Surrogate-model predictions

With ML-HSE06, we obtain for Sn on Ge's site next to W on Ge's site in germanium (remark: shallow levels aren't counted) a E(+2/+1) − E_VBM of 0.42 eV.
Calculations on a complex of one Na atom in an interstitial position and Ge substituting for Ga at nearest-neighbour separation in β-Ga2O3 with ML-estimated HSE06 (remark: shallow levels aren't counted) yield a ε(+2/0) referenced to the valence band edge of 4.03 eV.
Calculations on a nearest-neighbor pair of an In_Zn substitution and C replacing a Zn atom in wurtzite ZnO with ML-predicted HSE06 (remark: shallow levels aren't counted) yield a +3/+1 thermodynamic level (from VBM) of 1.74 eV.
With surrogate HSE06, we obtain for Ga on Ti's site next to Mg on Ti's site in tetragonal SrTiO3 (remark: shallow levels aren't counted) a -1/-3 ionization level above the VBM of 0.89 eV.
Calculations on one Zn atom in place of a host Ti atom adjacent to one C atom in place of a host O atom in rutile TiO2 with ML-estimated HSE06 (remark: shallow levels aren't counted) yield a +2/-4 level relative to the VBM of 2.84 eV.
Calculations on the Cu_i defect with interstitial Fe as its nearest neighbour in h-BN (P63/mmc) with ML-HSE06 (remark: shallow levels aren't counted) yield a +3/+2 thermodynamic level (from VBM) of 0.03 eV.
Calculations on K on Al's site next to interstitial F in α-Al2O3 with ML-HSE06 (remark: shallow levels aren't counted) yield a ε(+2/+1) referenced to the valence band edge of 0.45 eV.
With surrogate HSE06, we obtain for the nearest-neighbour pair of an empty Si lattice site and the Mg_Si substitutional defect in α-quartz SiO2 (remark: shallow levels aren't counted) a -1/-2 charge-state transition energy above the VBM of 3.7 eV.
Calculations on a complex of Ga on the Be site and a Te_O substitution in wurtzite BeO with surrogate HSE06 (remark: shallow levels aren't counted) yield a thermodynamic +3/+2 level above the valence band of 0.91 eV.
Calculations on Cd on Zn's site next to Cl on Te's site in zinc-blende ZnTe with ML-estimated HSE06 (remark: shallow levels aren't counted) yield a transition level above valence band (+1/-1) of 1.73 eV.
With ML-predicted DFT-HSE06, we obtain for a substitutional magnesium dopant neighboring a substitutional vanadium dopant in diamond (C) (remark: shallow levels aren't counted) a transition level above valence band (0/-1) of 2.49 eV.
With surrogate HSE06, we obtain for a nearest-neighbor pair of interstitial Li and interstitial F in rock-salt MgO (remark: shallow levels aren't counted) a E(+2/+1) − E_VBM of 0.27 eV.
With ML-HSE06, we obtain for a nearest-neighbor pair of gallium substituting for aluminum and carbon at an aluminum site in wurtzite AlN (remark: shallow levels aren't counted) a +2/+1 level relative to the VBM of 0.29 eV.
With ML-estimated HSE06, we obtain for the Be_Ge-O_i pair in rutile GeO2 (P42/mnm) (remark: shallow levels aren't counted) a ε(-1/-2) referenced to the valence band edge of 2.16 eV.
With ML-HSE06, we obtain for the Be_Si-Cr_i pair in silicon (remark: shallow levels aren't counted) a ε(0/-1) referenced to the valence band edge of 0.46 eV.
With estimated HSE06, we obtain for the nearest-neighbour configuration of substitutional Cl on the O site and In substituting for Sn in rutile SnO2 (P42/mnm) (remark: shallow levels aren't counted) a location of ε(+3/+1) above the valence band edge of 0.1 eV.
With ML-estimated HSE06, we obtain for a complex of Li occupying one Zr site and a single Ga atom replacing Zr at nearest-neighbour separation in monoclinic ZrO2 (remark: shallow levels aren't counted) a ε(0/-1) referenced to the valence band edge of 1.12 eV.
Calculations on a vacancy left by a missing Si atom and Ga at a site normally held by N side by side in sinoite (Si2N2O) with estimated HSE06 (remark: shallow levels aren't counted) yield a 0/-1 level relative to the VBM of 3.21 eV.
With estimated HSE06, we obtain for the K_Si-H_i pair in zinc-blende SiGe (an ordered alloy) (remark: shallow levels aren't counted) a -1/-2 ionization level above the VBM of 0.7 eV.
With surrogate DFT-HSE06, we obtain for a pair made of interstitial H and interstitial vanadium in baddeleyite-type hafnium oxide (remark: shallow levels aren't counted) an ε(0/+) − Ev of 3.68 eV.
With ML-HSE06, we obtain for F on O's site next to W on In's site in crystalline InGaZnO4, with Ga and Zn ordered in rows (remark: shallow levels aren't counted) a transition level above valence band (+4/+3) of 1.73 eV.
Calculations on Ca on the Al sublattice with the Be-on-Al substitution as its nearest neighbour in zinc-blende AlAs (F-43m) with ML-predicted HSE06 (remark: shallow levels aren't counted) yield a thermodynamic charge transition level (-1/-2) from the valence band of 0.78 eV.
Calculations on W on Cd's site next to a vacancy of Cd in zinc-blende CdTe with ML-estimated HSE06 (remark: shallow levels aren't counted) yield a transition level above valence band (+2/0) of 0.1 eV.
With estimated HSE06, we obtain for a Te atom occupying an O site beside N replacing an O atom in ceria (CeO2) (Fm-3m) (remark: shallow levels aren't counted) a +8/+7 level relative to the VBM of 0.16 eV.